Wherever a method is named below, the value is a machine-learned estimate of what it would give, not a calculation or measurement. Some random noise has been added.

Here the film-substrate work of separation (including relaxation, with the impurity remaining on the surface where it is more stable) for the NiAl(110)/MoSi2(001) (molybdenum disilicide type) junction incorporating 4.9 fluorine atoms per square nanometre (remark: this method has passed no lab check, and failed one on pairs that react) is given by surrogate r2SCAN+rVV10 as 1.4 J/m^2.
Entry for IrGe (MnP type) on SiGe(110) with the Se_Si substitutional defect at the interface (remark: an idealized interface): surrogate r2SCAN bulk-to-interface segregation energy = -2.38 eV.
The surrogate r2SCAN value of the bulk-to-interface segregation energy for a substitutional boron atom at the HfGa3/Si(110) interface (remark: an idealized interface) is -0.7 eV.
The interstitial binding energy (relative to the existing neutral cluster and a distant neutral interstitial, positive if bound) that surrogate HSE06 assigns to an interstitial fluorine atom added to a monovacancy with three N substituted in its first shell in Ge is 2.50 eV.
When the complex formed when the lithium interstitial joins a vacant site bordered by two N in substitutional positions in diamond-cubic germanium is treated with surrogate HSE06, the interstitial trapping energy (energy before capture minus energy after, neutral charge states throughout) is 2.7 eV.
Surrogate r2SCAN+rVV10 predicts the relaxed film-substrate work of separation for Al-terminated V2AlC(0001) (211 MAX type) covered first with a sheet density of 4.3e14 chlorine atoms per cm² and then with Al3Sc(111) (remark: this method has passed no lab check, and failed one on pairs that react) to be about 0.5 J/m^2.
This section concerns silicon-site carbon neighboring a fluorine interstitial defect in zinc blende SiGe (chemically ordered alloy), whose pairing energy for neutral pair from neutral constituents (energy cost of separating the pair) in surrogate HSE06 is 0.26 eV.
Going by surrogate r2SCAN, the interfacial segregation energy for the H_i defect at the interface of Si(111) with an overlayer of Pt2Ge (Fe2P type) (remark: an idealized interface) should be -0.69 eV.
With exchange and correlation described by surrogate r2SCAN, the relaxed work of separation (cost per unit area of detaching the film, with the impurity on the more favourable face) for Cu(001) on MgB2(10-11) (aluminium diboride type) with nitrogen at 2.5 atoms per nm² between them (remark: not checked against measurements) is about 2.06 J/m^2.
Using surrogate r2SCAN, we find that the segregation energy (best interface site versus semiconductor bulk, negative values favour pile-up) for silver at an interstitial site at the junction of Ti3Sb (relaxed from COD 1531827) and Si(001) (remark: an idealized interface) is -1.8 eV.
